A fitted model's guesses for known or invented materials (not calculations)

| Formula | Symmetry | Case | Theory | Remark | Result |
|---|---|---|---|---|---|
| orthorhombic SrZnPu$_2$N$_4$ | Cmcm | - | ML-DFT (r2SCAN) | - | resistivity at 300 K 109 μΩ cm |
| Ga$_2$O$_3$(100) (C2/m)/CaHCl(001) (P4/nmm) | - | - | ML-r2SCAN+rVV10 with HSE06 band edges | - | valence offset (film less substrate) -0.51 eV |
| melt-quenched amorphous Ag$_{0.3}$Se$_{0.35}$S$_{0.35}$ | - | - | ML-r2SCAN+rVV10 | a learned potential made the glass | Young's modulus 29.3 GPa |
| junction between In$_{0.1875}$Ga$_{0.8125}$As$_{0.25}$Sb$_{0.75}$ and In$_{0.25}$Al$_{0.25}$Ga$_{0.5}$As$_{0.25}$Sb$_{0.75}$, (001) orientation, at the in-plane lattice constant of InSb | - | - | ML-HSE06 + SOC | this method failed a lab check | electron barrier from the first layer into the second 0.31 eV |
| orthorhombic O$_2$Pt$_4$Al$_5$ | Fmmm | - | ML-DFT (r2SCAN) | - | estimated band gap 0.00 eV |
| triclinic Ba$_3$Ti$_7$Ni$_{14}$Ge$_4$B$_{14}$ | P1 | - | ML-DFT (r2SCAN) | - | bulk modulus 132 GPa |
| orthorhombic Ba$_2$AuSi$_3$ | Fmmm | (111) surface | ML-DFT (r2SCAN) | - | surface energy 0.70 J/m2 |
| orthorhombic Sr$_2$Bi$_3$Se$_6$ | Amm2 | - | ML-hybrid DFT (HSE06) | - | estimated band gap 0.00 eV |
| Sc2Se | P63/mmc | - | ML-DFT (r2SCAN) | - | estimated band gap 0.00 eV |
| orthorhombic ZnGd$_4$Hf(AsO$_4$)$_6$ | Imm2 | - | ML-DFT (r2SCAN) | - | shear modulus 57 GPa |
| cubic Ga$_8$As$_7$P | F$\bar{4}$3m | vacant P site (VP) | ML-r2SCAN+rVV10 with HSE06 band edges | further charges may be stable | transition level above valence band (+1/0) 0.72 eV |
| orthorhombic Ca$_6$Cu$_2$Al | Immm | (114) surface | ML-RPBE | - | adsorption energy of H by RPBE -0.66 eV |